glassy Si16.2La11.4Al9.2O63.2 by ML-DFT-r2SCAN (remark: a learned potential made the glass) → form. energy -3.25 eV per atom
amorphous Mg65Si26Ti9 oxide by ML-DFT-r2SCAN (remark: a learned potential made the glass) → form. energy -2.94 eV per atom
glassy gallium-germanium-selenium (6 at.% Ga, 22 at.% Ge and 72 at.% Se) by ML-r2SCAN+D3 (remark: a learned potential made the glass) → form. energy -0.19 eV per atom
glassy Y26Si15.3O37N21.7 by ML-DFT-r2SCAN (remark: a learned potential made the glass) → form. energy -2.73 eV per atom
glassy Si16Sc9.8Al9.4Ti3.9O45.7N15.2 by ML-DFT-r2SCAN (remark: a learned potential made the glass) → form. energy -2.66 eV per atom
amorphous Sb90Pr10 oxynitride with 12% N by ML-DFT-r2SCAN (remark: a learned potential made the glass) → form. energy -1.68 eV per atom
glassy Si31.6Ta5.1O38N25.3 by ML-DFT-r2SCAN (remark: a learned potential made the glass) → form. energy -2.05 eV per atom
amorphous As oxynitride with 17% N by ML-DFT-r2SCAN (remark: a learned potential made the glass) → form. energy -1.52 eV per atom
glassy Si24.5Ta5.9Y2.3O67.3 by ML-DFT-r2SCAN (remark: a learned potential made the glass) → form. energy -2.97 eV per atom
glassy silicon-sulfur (23 at.% Si and 77 at.% S) by ML-r2SCAN+D3 (remark: a learned potential made the glass) → form. energy -0.43 eV per atom
amorphous Se13Ge9S78 by ML-r2SCAN+D3 (remark: a learned potential made the glass) → form. energy -0.03 eV per atom
glassy silicon-arsenic-antimony-selenium (15 at.% Si, 9 at.% As, 38 at.% Sb and 38 at.% Se) by ML-r2SCAN+D3 (remark: a learned potential made the glass) → form. energy -0.12 eV per atom
glassy Al25Mg8.5Si4.8Ti2O59.7 by ML-DFT-r2SCAN (remark: a learned potential made the glass) → form. energy -3.06 eV per atom
a-Si-La-Y-O-N (cation ratio Si:La:Y = 46:38:16, N/(N+O) = 0.24) by ML-DFT-r2SCAN (remark: a learned potential made the glass) → form. energy -2.92 eV per atom
amorphous As79La21 oxide by ML-DFT-r2SCAN (remark: a learned potential made the glass) → form. energy -2.18 eV per atom
melt-quenched amorphous gallium-germanium-silicon (78 at.% Ga, 7 at.% Ge and 15 at.% Si) by ML-r2SCAN+D3 (remark: a learned potential made the glass) → form. energy -0.51 eV per atom
glassy gallium-antimony-selenium-sulfur (9 at.% Ga, 30 at.% Sb, 46 at.% Se and 15 at.% S) by ML-r2SCAN+D3 (remark: a learned potential made the glass) → form. energy -0.28 eV per atom
amorphous Si79Ta21 oxynitride with 19% N by ML-DFT-r2SCAN (remark: a learned potential made the glass) → form. energy -2.47 eV per atom
glassy selenium-sulfur (87 at.% Se and 13 at.% S) by ML-r2SCAN+D3 (remark: a learned potential made the glass) → form. energy 0.08 eV per atom
glassy silicon-selenium (36 at.% Si and 64 at.% Se) by ML-r2SCAN+D3 (remark: a learned potential made the glass) → form. energy -0.38 eV per atom
glassy gallium-silicon-arsenic-selenium (12 at.% Ga, 47 at.% Si, 24 at.% As and 17 at.% Se) by ML-r2SCAN+D3 (remark: a learned potential made the glass) → form. energy -0.24 eV per atom
glassy Al14.9Ti11.3Si8.4Sr1.8O63.6 by ML-DFT-r2SCAN (remark: a learned potential made the glass) → form. energy -3.07 eV per atom
amorphous Al81Si15Ta4 oxide by ML-DFT-r2SCAN (remark: a learned potential made the glass) → form. energy -3.08 eV per atom
glassy Si31.3Ti3.1O59N6.6 by ML-DFT-r2SCAN (remark: a learned potential made the glass) → form. energy -2.71 eV per atom